| crystal | space group | system | theory | remark | result |
|---|---|---|---|---|---|
| amorphous MgO–Al2O3–SiO2 (77.6 mol% MgO, 9.3 mol% Al2O3, 13.1 mol% SiO2) | - | - | ML-r2SCAN | a learned potential made the glass | estimated bandgap with tail states 3.7 eV |
| Ag2GaBO4 | Pc | O diffusing interstitially, ion charge: -2, path: the easiest | ML-r2SCAN on a learned potential's paths | - | diffusion barrier 0.6 eV |
| In(001)–1L-α-In2Se3 (octahedral In down) interface | - | - | ML-r2SCAN+rVV10 with HSE06 band edges | this method failed a lab check | Schottky barrier to the conduction band -0.5 eV |
| Sr2HfTi2O8 | C2/m | - | ML-r2SCAN+U | - | electron effective mass 3 m_e |
| Pd(111)/Mg2SiO4(100) interface | - | - | ML-r2SCAN+rVV10 with HSE06 band edges | - | Schottky barrier to the conduction band 4.1 eV |
| I-42d CuBS2(101) on P63/mmc Ru(0001) | - | - | ML-r2SCAN+rVV10 | this method failed a lab check | W_sep 2.4 J/m2 |
| Be7Zn2C4N6 | P2_1/c | Be antisite on the N site | ML-r2SCAN with HSE06 band edges | further charges may be stable | E(−1/0) - E_VBM 1.5 eV |
| amorphous Hf0.95Si0.05O1.61N0.26 | - | - | ML-r2SCAN with HSE06's shift | a learned potential made the glass; this method failed a lab check | estimated Tauc band gap 4.2 eV |
| AcUBiSbSe8 | P1 | (10-1) surface, from the bulk band edges | ML-r2SCAN | - | VBM depth below vacuum 5.4 eV |
| PtSi (platinum silicide) | Cmcm | - | ML-r2SCAN | - | intrinsic resistivity at 300 K 26 uOhm cm |
| L10 NbIr(110) on a hexagonal NdGa2(10-11) substrate | - | - | ML-r2SCAN+rVV10 | this method failed a lab check | W_sep 3.4 J/m2 |
| Ir6ZnGa5 | P-3m1 | (11-20) surface | an ML model of the study of adsorption in HSE06 (starting from r2SCAN's structures) | - | HSE06 ΔE_ads(O) 0.9 eV |